A fitted model's guesses for real and hypothetical materials (not calculations):

At the ML-DFT (r2SCAN) level, tetragonal GdRhSi3 [I4mm] shows a figure of merit ρλ along the optimal transport axis of 19 ×10⁻¹⁶ Ω m².

According to ML-DFT (r2SCAN), tetragonal Sb3CuGa2 [P4/m] has a figure of merit ρλ along the optimal transport axis of 21 ×10⁻¹⁶ Ω m².

At the ML-DFT (r2SCAN) level, Ca2CuPt3Ge4 [P-4m2] shows a figure of merit ρλ along the optimal transport axis of 11 ×10⁻¹⁶ Ω m².

At the ML-DFT (r2SCAN) level, Sc2RhYAl [C2/m] shows a figure of merit ρλ along the optimal transport axis of 18 ×10⁻¹⁶ Ω m².